Task: estimate the ML-r2SCAN+rVV10 with HSE06 band edges result for CoB(110) on PtS<sub>2</sub>(0001) (remark: this method failed a lab check).
Answer: φ<sub>Bn</sub> 0.58 eV

Q: What does ML-r2SCAN+rVV10 with HSE06 band edges give for Fm-3m HfC(100) on F-43m ZnSe(110) (remark: this method failed a lab check)?
A: The φ<sub>Bn</sub> is 1.09 eV.

Task: estimate the ML-r2SCAN+rVV10 with HSE06 band edges result for hexagonal NbN(10-10) on InGaN<sub>2</sub>(100) [wurtzite (11-20)] (remark: this method failed a lab check).
Answer: φ<sub>Bn</sub> -0.16 eV

Task: estimate the ML-r2SCAN+rVV10 with HSE06 band edges result for P63/mmc Mg(0001) on F-43m InP(100), fit 2 (remark: this method failed a lab check).
Answer: φ<sub>Bn</sub> 0.36 eV

Q: What does ML-r2SCAN+rVV10 with HSE06 band edges give for TiN(100) on CuInSe<sub>2</sub>(110) (remark: this method failed a lab check)?
A: The φ<sub>Bn</sub> is 0.00 eV.

Q: What does ML-r2SCAN+rVV10 with HSE06 band edges give for P63/mmc Cr2AlC(0001) on P63/mmc MoTe2(0001) (remark: this method failed a lab check)?
A: The φ<sub>Bn</sub> is 0.41 eV.

Task: estimate the ML-r2SCAN+rVV10 with HSE06 band edges result for HgIn(01-12) on AlAs(110) (remark: this method failed a lab check).
Answer: φ<sub>Bn</sub> 1.02 eV

Task: estimate the ML-r2SCAN+rVV10 with HSE06 band edges result for BaAg<sub>5</sub>(0001) on BaPdS<sub>2</sub>(010) (remark: this method failed a lab check).
Answer: φ<sub>Bn</sub> 0.06 eV

Task: estimate the ML-r2SCAN+rVV10 with HSE06 band edges result for Co<sub>2</sub>FeGa(111) on Al<sub>4</sub>CO<sub>4</sub>(010), fit 2 (remark: this method failed a lab check).
Answer: φ<sub>Bn</sub> 1.91 eV

Task: estimate the ML-r2SCAN+rVV10 with HSE06 band edges result for P63/mmc Zr(10-10) on Cmcm NaAlF4(010) (remark: this method failed a lab check).
Answer: φ<sub>Bn</sub> 1.53 eV

Q: What does ML-r2SCAN+rVV10 with HSE06 band edges give for TaO<sub>2</sub>(100) on BaSb<sub>2</sub>O<sub>6</sub>(10-11) (remark: this method failed a lab check)?
A: The φ<sub>Bn</sub> is 0.51 eV.

Q: What does ML-r2SCAN+rVV10 with HSE06 band edges give for Pmmn Cu3Sn(021) on C2/m Ga2O3(100) (remark: this method failed a lab check)?
A: The φ<sub>Bn</sub> is 0.36 eV.

Q: What does ML-r2SCAN+rVV10 with HSE06 band edges give for Pm-3m TmIn3(110) on Fm-3m ZrO2(111) (remark: this method failed a lab check; 4f levels left out)?
A: The φ<sub>Bn</sub> is 0.63 eV.

Task: estimate the ML-r2SCAN+rVV10 with HSE06 band edges result for Im-3m Fe(110) on Fm-3m CeO2(111) (remark: this method failed a lab check).
Answer: φ<sub>Bn</sub> 0.79 eV

Q: What does ML-r2SCAN+rVV10 with HSE06 band edges give for PrB<sub>6</sub>(111) on SrBiO<sub>3</sub>(010) (remark: this method failed a lab check; 4f levels left out)?
A: The φ<sub>Bn</sub> is 0.00 eV.

Q: What does ML-r2SCAN+rVV10 with HSE06 band edges give for Fm-3m ScAs(100) on I-42d AgInSe2(101) (remark: this method failed a lab check)?
A: The φ<sub>Bn</sub> is -0.02 eV.

Task: estimate the ML-r2SCAN+rVV10 with HSE06 band edges result for Pmmn Ag3Sn(100) on F-43m ErAuSn(110) (remark: this method failed a lab check; 4f levels left out).
Answer: φ<sub>Bn</sub> 0.07 eV

Q: What does ML-r2SCAN+rVV10 with HSE06 band edges give for P-6m2 WC(10-10) on P-3m1 SrMg2N2(10-11) (remark: this method failed a lab check)?
A: The φ<sub>Bn</sub> is 2.29 eV.

Task: estimate the ML-r2SCAN+rVV10 with HSE06 band edges result for HfC(100) on InGaP<sub>2</sub>(112) [zincblende (110)] (remark: this method failed a lab check).
Answer: φ<sub>Bn</sub> 0.92 eV

Q: What does ML-r2SCAN+rVV10 with HSE06 band edges give for Ag(111) on ScF<sub>3</sub>(110) (remark: this method failed a lab check)?
A: The φ<sub>Bn</sub> is 1.62 eV.

Q: What does ML-r2SCAN+rVV10 with HSE06 band edges give for P63/mmc AuSn(0001) on P-31m CdAs2O6(10-11) (remark: this method failed a lab check)?
A: The φ<sub>Bn</sub> is 0.47 eV.

Q: What does ML-r2SCAN+rVV10 with HSE06 band edges give for P63/mmc Be(10-10) on Pmc21 ScAlN2(010) [wurtzite (10-10)] (remark: this method failed a lab check)?
A: The φ<sub>Bn</sub> is 1.90 eV.

Task: estimate the ML-r2SCAN+rVV10 with HSE06 band edges result for WN(10-10) on TlBiTe<sub>2</sub>(01-12), fit 3 (remark: this method failed a lab check).
Answer: φ<sub>Bn</sub> -0.18 eV

Task: estimate the ML-r2SCAN+rVV10 with HSE06 band edges result for Mo(110) on Bi<sub>2</sub>Te<sub>3</sub>(0001) (remark: this method failed a lab check).
Answer: φ<sub>Bn</sub> -0.66 eV